Estimated by a model fitted to DFT

cubic ZnGa2O4(100)/monoclinic NdSe2(100)
functional: estimated r2SCAN+rVV10
work of separation W_sep: 1.57 J/m^2

wurtzite-stannite Cu2HgSiS4(010)/cubic SrO(100)
functional: estimated r2SCAN+rVV10
work of separation W_sep: 0.44 J/m^2

hexagonal Ti(10-11)/tetragonal Hf5Te4(100)
functional: estimated r2SCAN+rVV10
work of separation W_sep: 1.89 J/m^2

P42/mnm IrO2(110) on P213 RuGe(100)
functional: estimated r2SCAN+rVV10
remark: this method failed a lab check: work of separation
work of separation W_sep: 2.26 J/m^2

P42/mnm IrO2(100) on Fm-3m Au(100)
functional: estimated r2SCAN+rVV10
work of separation W_sep: 1.4 J/m^2

hexagonal WSe2(0001)/P-AuBr(001)
functional: estimated r2SCAN+rVV10
work of separation W_sep: 0.24 J/m^2

cubic HoTl(100)/NaCl-type PaN(100)
functional: estimated r2SCAN+rVV10
work of separation W_sep: 2.25 J/m^2

hexagonal PdTe(10-10)/rhombohedral perovskite LaCuO3(01-12)
functional: estimated r2SCAN+rVV10
work of separation W_sep: 1.29 J/m^2

Immm Na2PtO2(001) on Pnma TlF3(010)
functional: estimated r2SCAN+rVV10
work of separation W_sep: 2.16 J/m^2

I41/amd Sn(101) on Pm-3m TiRu(111)
functional: estimated r2SCAN+rVV10
work of separation W_sep: 3.61 J/m^2

tetragonal CuInSe2(101)/hexagonal SrIn2P2(0001)
functional: estimated r2SCAN+rVV10
work of separation W_sep: 1.29 J/m^2

skutterudite IrAs3(100)/hexagonal LaSeF(10-10)
functional: estimated r2SCAN+rVV10
work of separation W_sep: 0.51 J/m^2

orthorhombic Sc2S3(001)/rhombohedral NdAlO3(11-20)
functional: estimated r2SCAN+rVV10
work of separation W_sep: 1.03 J/m^2

P63/mmc Ru(10-11) on Fm-3m PrN(100)
functional: estimated r2SCAN+rVV10
remark: this method failed a lab check: work of separation
work of separation W_sep: 2.78 J/m^2

P4/mbm YB4(001) on R-3c GaF3(01-12)
functional: estimated r2SCAN+rVV10
remark: this method failed a lab check: work of separation
work of separation W_sep: 3.05 J/m^2

cubic SrF2(111)/rhombohedral KLaTe2(0001)
functional: estimated r2SCAN+rVV10
work of separation W_sep: 0.14 J/m^2

P4/nmm ZrSiS(001) on I4/mcm V5Si3(110)
functional: estimated r2SCAN+rVV10
work of separation W_sep: 1.88 J/m^2

Zr(0001)/Nb-ended Nb2AlC(0001) interface
functional: estimated r2SCAN+rVV10
remark: this method has passed no lab check, and failed one on pairs that react
work of separation W_sep: 4.56 J/m^2

P63/mmc MnAs(10-10) on I-42d CuInSe2(103)
functional: estimated r2SCAN+rVV10
remark: this method failed a lab check: work of separation
work of separation W_sep: 1.08 J/m^2

rhombohedral NiS(11-20)/cubic LuPd(100)
functional: estimated r2SCAN+rVV10
work of separation W_sep: 3.84 J/m^2

tetragonal SrS2(001)/P-AuBr(001)
functional: estimated r2SCAN+rVV10
work of separation W_sep: 0.26 J/m^2

Pnma Ni3B(010) on P4bm Ba2TiSi2O8(100)
functional: estimated r2SCAN+rVV10
remark: this method failed a lab check: work of separation
work of separation W_sep: 1.22 J/m^2

tetragonal TiGa3(112)/cubic ZnS(110)
functional: estimated r2SCAN+rVV10
remark: this method failed a lab check: work of separation
work of separation W_sep: 0.91 J/m^2

rhombohedral Ni3S2(21-31)/bcc Cr(100)
functional: estimated r2SCAN+rVV10
work of separation W_sep: 3.09 J/m^2

cubic LaSn3(100)/cubic Mo3Ge(100)
functional: estimated r2SCAN+rVV10
work of separation W_sep: 3.54 J/m^2

rhombohedral AgInO2(01-12)/cubic Ag2O(100)
functional: estimated r2SCAN+rVV10
work of separation W_sep: 1.26 J/m^2

cubic Cu3Au(100)/body-centered cubic Ra(100)
functional: estimated r2SCAN+rVV10
work of separation W_sep: 1.57 J/m^2

Fm-3m DyH2(111) on Pm-3m TmIn3(100)
functional: estimated r2SCAN+rVV10
work of separation W_sep: 1.52 J/m^2

Pm-3m Ti3InN(111) on Pnma Nb2C(100)
functional: estimated r2SCAN+rVV10
work of separation W_sep: 3.73 J/m^2

cubic antiperovskite Ca3PN(110)/cubic SiGe(110)
functional: estimated r2SCAN+rVV10
work of separation W_sep: 1.34 J/m^2

tetragonal V8N(100)/cubic CoSi2(110)
functional: estimated r2SCAN+rVV10
work of separation W_sep: 4.89 J/m^2

W(110)/GaN(11−20) interface
functional: estimated r2SCAN+rVV10
remark: this method failed its lab check
work of separation W_sep: 3.13 J/m^2